ML-r2SCAN predicts that NiPtRhZn (F-43m, cubic) has a bulk modulus −V(∂P/∂V) of 212 GPa.